# ML estimates for materials that may not exist (not simulated directly)

1. CsNaZn2P2 in No. 164: ML-r²SCAN optical dielectric constant 7.56
2. Fe2HTeO6 in No. 1: ML-r2SCAN+U estimated bandgap energy 1.05 eV
3. PtAlCrO6 in No. 102: ML-r²SCAN enthalpy of formation -1.81 eV per atom
4. InAs/Zn0.875Mg0.125Te on InAs(001): ML-HSE06 + SOC (remark: this method failed a lab check) valence band offset ΔEv (positive if lower in Zn0.875Mg0.125Te) 0.16 eV
5. SrAl2Sb2O7 in No. 155, iridium substitutional on antimony (IrSb): ML-HSE06 (remark: further charges may be stable) (-/0) CTL above the VBM 3.12 eV
6. VAu2 on ZnO(10-10): ML-r2SCAN with HSE06 band edges (remark: this method failed a lab check) Schottky barrier Φn -0.15 eV
7. In3YN4 (indium yttrium nitride) in Cm, #8, Mn on the Y site: ML-HSE06 (remark: further charges may be stable) (0/+) CTL above the VBM 0.70 eV
8. (010) Zr2Se2S surface in No. 11: ML-r2SCAN+rVV10 specific surface energy 0.72 J m-2
9. Hg3Tl4Pb in Im-3m, (211) surface: ML-r²SCAN specific surface energy 0.30 J m-2
10. (100) Cs2CaSiO4 surface in No. 29, from the bulk band edges: ML-r²SCAN VBM depth below vacuum 4.40 eV
11. La2Zr4Re3Ir4Pd in No. 123: ML-r²SCAN shear modulus 65 GPa
12. amorphous Nb0.53In0.28Al0.19Ox: ML-r2SCAN+rVV10 (remark: a learned potential made the glass) material density 4.94 g/cm3
13. Ba3PbHf2O9 in No. 164: ML-HSE06 estimated bandgap energy 4.28 eV
14. K2Sc6AlZn2Te13 in No. 164: ML-r2SCAN+rVV10 shear modulus 16.1 GPa
15. BaMoO4 in I41/a, O vacancy: ML-DD-RSH-CAM (remark: further charges may be stable) (0/+) CTL above the VBM 4.94 eV
16. ZrCu5 on 4H-SiC (000-1): ML-r2SCAN with HSE06 band edges (remark: this method failed a lab check) Schottky barrier Φn 1.72 eV